* IrAg deposited on Al2O3: ML-r2SCAN meta-GGA (remark: a learned potential made the glass; this method failed a lab check) effective work function 4.20 eV
* two-layer ScAgP2Se6: ML-r2SCAN+rVV10 (remark: this method failed a lab check) work of separation 0.253 J/m²
* Si31C33 (I4/mmm): ML-r2SCAN meta-GGA electronic dielectric constant 6.72
* rhombohedral CaSeF6 (R-3m), (10-10) face, from the bulk band edges: ML-r2SCAN meta-GGA ionisation energy 7.42 eV
* orthorhombic In2CrTeO8 (Cmmm), at 300 K: ML-r2SCAN meta-GGA κ_L (isotopically pure) 18.1 W/(m·K)
* Ga2O3–P2O5–GeO2 glass (70.9 mol% Ga2O3, 23.3 mol% P2O5, 5.8 mol% GeO2): ML-r2SCAN with HSE06's shift (remark: a learned potential made the glass; this method failed a lab check) predicted Tauc band gap 4.32 eV
* cubic Mn4PdSb12 (Im-3), (100) face: ML-r2SCAN meta-GGA surface energy σ 0.52 J/m²
* TaN (10-10) [P-62m]/SiGe (110) [F-43m] contact: ML-r2SCAN+rVV10 with HSE06 band edges (remark: this method failed a lab check) φ_Bn 0.75 eV
* Pd3Ti8Mg8ZnSn3Sb5 (R3m): ML-r2SCAN+rVV10 formation enthalpy -0.52 eV per atom
* tetragonal AgFeGeO4 (I-4): ML-HSE06 hybrid DFT predicted band gap E_g 3.16 eV
* ScMo2Re2C4 (P-3m1), (10-11) surface: ML-r2SCAN meta-GGA surface energy σ 2.85 J/m²
* monoclinic Na3Rh3Pb2F20 (P2_1): ML-r2SCAN+rVV10, averaged at 300 K average hole effective mass 25.9 m0
* ErSi on AlN(0001): ML-r2SCAN meta-GGA interfacial energy 1.83 J/m²
* a-SiO2/(Tc,V)O_x/a-HfO2 (interlayer with Tc:V = 50:50 and 3.6×10¹⁴ cations cm⁻²): ML-r2SCAN meta-GGA (remark: a learned potential made the glass; this method failed a lab check; the HfO2 is largely crystalline) change in threshold voltage -0.220 V
* rhombohedral ordered CaSe0.5Te0.5 (R3m): ML-r2SCAN+rVV10 formation enthalpy -1.84 eV per atom
* tetragonal Ba2Co3AuZn4 (P-4m2): ML-r2SCAN meta-GGA incompressibility 57 GPa
* Ge7Si82Se11 glass (at.%): ML-r2SCAN+D3 (remark: a learned potential made the glass) predicted bandgap without tail states 1.66 eV
* monoclinic Na2CoSnO4 (C2): ML-r2SCAN+U m_h 7.3 m0
* Pd2Ga in contact with Ge (111): ML-r2SCAN with HSE06 band edges (remark: this method failed a lab check) φ_Bn 0.65 eV
* tetragonal BiBIClO2 (I4/m): ML-HSE06 hybrid DFT predicted band gap E_g 2.94 eV
* tetragonal Pb2HgGe2O7 (P-42_1m): ML-r2SCAN meta-GGA electronic dielectric constant 4.30
* orthorhombic Zn2SiTe4 (Pbca), lithium-for-zinc substitution (LiZn): an ML model of the study of a defect (r2SCAN, against HSE06's band edges, with one trapped carrier's self-interaction removed) (remark: further charges may be stable) mid-gap defect formation energy in the most favourable chemical-potential limit -0.03 eV
* film of HgI2 (001) [P4_2/nmc] on KrF2 (112) [I4/mmm], fit 2: ML-r2SCAN+rVV10 with HSE06 band edges valence band lineup (HgI2 measured from KrF2) 3.32 eV
* Pt (111)/single-layer Bi2Te3: ML-r2SCAN+rVV10 with HSE06 band edges (remark: this method failed a lab check) φ_Bn -0.46 eV